Rough figures, taken from calculations and perturbed at random.

For the Si–N complex (Si_C–N_i) in 4H-silicon carbide (remark: Si_C–N_i can rearrange into a lower defect), the approximate HSE06 hybrid DFT metastable (+2/+1) CTL below the CBM is 2.3 eV.
Density functional theory with approximate HSE06 hybrid DFT puts the impurity segregation energy (interface minus bulk In0.5Ga0.5P) for Se in place of As or P at the interface of In0.5Ga0.5P on GaAs(001) (1.56×10¹⁴ per cm²) at -0.02 eV.
Based on approximate HSE06 hybrid DFT, the Eb for neutral defects (energy cost of separating the pair) for the Al–N complex (Al_Sn–N_O) in rutile tin dioxide (remark: the host may rearrange around Al_Sn–N_O(0)) is estimated at 0.6 eV.
The impurity segregation energy (interface minus bulk Si0.5Ge0.5) obtained with approximate r2SCAN meta-GGA for the Si0.5Ge0.5/Si(001) heterostructure with an interfacial Ge or Si atom replaced by Ga (1.69×10¹⁴/cm²) (remark: the alloy is an ordered stand-in) is 0.07 eV.
If approximate r2SCAN meta-GGA is used for C-vacancy-assisted migration of C-site O in rocksalt titanium carbide (Fm-3m), the resulting peak energy of the highest guest-atom jump is 3.20 eV.
The table lists the approximate HSE06 with spin–orbit coupling impurity segregation energy from the bulk for wide sample 3 of an amorphous Ti0.50Si0.50 contact on Si with Al at interstitial site 1 of the film (neighbours: 2 Ti, 6 Si) as about -0.6 eV.
Evaluating the Eb for neutral defects (energy cost of separating the pair) for the vacancy–H complex (V_N–H_i) in hexagonal boron nitride with approximate HSE06 hybrid DFT gives about 4.5 eV.
In this work, the solute partitioning energy from silicon into Si0.5Ge0.5 for Li as an interstitial at the interface of Si0.5Ge0.5 on Si(110) (1.19×10¹⁴ per cm²) (remark: the alloy is an ordered stand-in) at the approximate HSE06 hybrid DFT level is -0.03 eV.
Within the approximate HSE06 hybrid DFT approximation, the band offset shift (GaAs − Ge) for substitutional Pb on the Ge site at the GaAs/Ge(001) interface (1.55×10¹⁴/cm²) takes the value about 0.07 eV.
The approximate HSE06 hybrid DFT value of the metastable (+5/+4) CTL below the CBM for the N–vacancy complex (N_O–V_O) in hexagonal lanthanum oxide (P-3m1) (remark: a level of N_O–v_O may be missing) is 3.86 eV.
With approximate HSE06 hybrid DFT, the (−3/−5) CTL above the VBM for the vacancy–H complex (V_Zr–H_i) in baddeleyite (zirconia) (remark: the host may rearrange around v_Zr–H_i(-5); v_Zr–H_i(-5) may not be converged; at or just beyond a band edge in HSE06) is about 5.3 eV.
This section concerns YxBi1−xScO3 (x = 0.5)/CaSnO3 grown on CaSnO3(001) (remark: this method failed a lab check: barrier for electrons), whose conduction band offset (CaSnO3 relative to Y0.5Bi0.5ScO3) in approximate dielectric-dependent hybrid with spin–orbit coupling is -1.09 eV.
Question: For Cl on S's site next to N on S's site in 2H-MoS2 (P63/mmc), what is the Eb for Cl_S^× + N_S′ -> (Cl_S–N_S)′ (energy cost of separating the pair) in approximate r2SCAN meta-GGA? Answer: about 0.5 eV.
The approximate r2SCAN meta-GGA functional places the (+1/0) CTL above the VBM for the Ge–Sc complex (Ge_Si–Sc_Si) in 4H-silicon carbide (remark: at or just beyond a band edge in HSE06) at about 0.07 eV.
The table lists the approximate HSE06 hybrid DFT metastable (0/−1) CTL below the CBM for La on Hf's site next to La on Hf's site in monoclinic HfO2 (P21/c) (remark: the host may rearrange around La_Hf–La_Hf(0)) as 4.20 eV.
The approximate HSE06 hybrid DFT data give the Eb for n-type limit, EF = Ec (energy cost of separating the pair) for the In–Cu complex (In_Hf–Cu_i) in m-hafnium oxide (remark: the host may rearrange around In_Hf–Cu_i(-3); some electrons of In_Hf–Cu_i(-3) may be the host's own; a lower state of In_Hf–Cu_i(-3) may be missing) as 0.6 eV.
